Approximate values from a learned model for known or invented materials (not calculations).

[ML-r2SCAN+rVV10] Hg₂SBrCl [C2/m], evaluated at temperature T = 300 K: κ_lat without phonon-isotope scattering = 0.62 W/mK
[ML-HSE06+D3] TiOBr₂ [P6₃/mmc]: estimated band gap Eg = 1.85 eV
[ML-hybrid DFT (HSE06)] Zr₃Sn₃Te₈Se₄ [P2/m]: estimated band gap Eg = 0.00 eV
[ML-DFT (r2SCAN)] Cr [Im-3m], dilute Mg solute: enthalpy of dissolution of the solute from its elemental form = 1.29 eV
[ML-DFT (r2SCAN)] Mn₃Al [I4/mmm], (111)-oriented surface: surface energy γ = 1.91 J m-2
[ML-r2SCAN+rVV10] hexagonal MnBi(101̄0) on a CrB-type NiB(010) substrate (remark: this method failed a lab check): work of separation = 1.56 J m-2
[ML-DFT (r2SCAN)] Y₅Mg₄Rh [P4/mmm]: Drude plasma energy ħΩ_p = 3.13 eV
[ML-r2SCAN with hybrid band edges] amorphous Ti0.7Sc0.3S1.13N0.48 on GaN (remark: a learned potential made the glass; this method failed a lab check): conduction band offset ΔEc (positive if lower in GaN) = 0.39 eV
[ML-DFT (r2SCAN)] Mn [P4₁32], isolated Si solute atom: enthalpy of dissolution of the solute from its elemental form = -0.84 eV
[ML-r2SCAN with HSE06 band edges] ScIn₃/α-Ga₂O₃(0001) metal-semiconductor junction (remark: this method failed a lab check): Schottky barrier height for electrons = 0.21 eV
[ML-DFT (r2SCAN)] YMg₂Pd₂ [I4/mmm]: ρ(300 K) = 12.0 micro-ohm cm
[ML-r2SCAN with HSE06 band edges] IrGe/Ge(111) metal-semiconductor junction (remark: this method failed a lab check): Schottky barrier height for electrons = 0.71 eV